Estimated by a model fitted to DFT

[ML-estimated r2SCAN+rVV10] Pm-3m CsCl(100) on P4/nmm AgLaOS(102): work of separation = 0.49 J/m²
[ML-estimated r2SCAN+rVV10] Ba₂ZrO₄(110) grown on RbErO₂(0001): work of separation = 0.23 J/m²
[ML-estimated r2SCAN+rVV10] Ag₃Sn(100) grown on ScPt(110): work of separation = 1.99 J/m²
[ML-estimated r2SCAN+rVV10] Fm-3m Rh(111) on R-3c IrF3(0001) (remark: this method failed a lab check: work of separation): work of separation = 2.2 J/m²
[ML-estimated r2SCAN+rVV10] MnPt(110) grown on RbBr(110) (remark: this method failed a lab check: work of separation): work of separation = 0.56 J/m²
[ML-estimated r2SCAN+rVV10] Ta₃Al₂C(100) grown on Ir(100): work of separation = 5.47 J/m²
[ML-estimated r2SCAN+rVV10] CdSnAs₂(110) grown on As₂Se₃(010): work of separation = 0.37 J/m²
[ML-estimated r2SCAN+rVV10] YCu₅(0001) grown on Ho(0001): work of separation = 3.3 J/m²
[ML-estimated r2SCAN+rVV10] Cu3Au(111) on TiN(001) (rock salt structure) (remark: this method has passed no lab check, and failed one on pairs that react): work of separation = 1.78 J/m²
[ML-estimated r2SCAN+rVV10] Ir₄Si₅(001) grown on PtAl(111): work of separation = 3.88 J/m²
[ML-estimated r2SCAN+rVV10] Zn(0001) grown on Tl(10-10): work of separation = 0.88 J/m²
[ML-estimated r2SCAN+rVV10] YGa₂(10-11) grown on BaO₂(110) (remark: this method failed a lab check: work of separation): work of separation = 0.8 J/m²
[ML-estimated r2SCAN+rVV10] Nb₂B₃(111) grown on YZn(110): work of separation = 3.03 J/m²
[ML-estimated r2SCAN+rVV10] MgPd(110) grown on Ti₃AlC₂(0001): work of separation = 3.31 J/m²
[ML-estimated r2SCAN+rVV10] Pt(111) on top of C-terminated WC(0001) (remark: this method has passed no lab check, and failed one on pairs that react): work of separation = 4.65 J/m²
[ML-estimated r2SCAN+rVV10] ThN(111) grown on AcCl₃(10-10) (remark: this method failed a lab check: work of separation): work of separation = 0.69 J/m²
[ML-estimated r2SCAN+rVV10] MgBr₂(0001) grown on ErAuSn(110): work of separation = 0.5 J/m²
[ML-estimated r2SCAN+rVV10] Ni₂B(110) grown on KCuO₂(010) (remark: this method failed a lab check: work of separation): work of separation = 0.42 J/m²
[ML-estimated r2SCAN+rVV10] TiAl(101) on AlPO4(10−12) (berlinite structure) (remark: this method failed a lab check: a work of adhesion's change between two substrates): work of separation = 1.16 J/m²
[ML-estimated r2SCAN+rVV10] Ru(10-10) grown on Pt₂Si(101): work of separation = 3.68 J/m²
[ML-estimated r2SCAN+rVV10] Pm-3m ZrRu(110) on Fm-3m ScAs(100): work of separation = 2.41 J/m²
[ML-estimated r2SCAN+rVV10] P6/mmm HfB2(10-11) on Pnma Ru2Si(010): work of separation = 4.37 J/m²
[ML-estimated r2SCAN+rVV10] Mo(110) grown on ThRh₃(110): work of separation = 4.82 J/m²
[ML-estimated r2SCAN+rVV10] P-3m1 MgI2(01-11) on Fm-3m SrCl2(111): work of separation = 0.24 J/m²